* a-Si24.7Al15.1O36.7N23.5: ML-HSE06 hybrid DFT (remark: a learned potential made the glass) predicted band gap including tail states 4.48 eV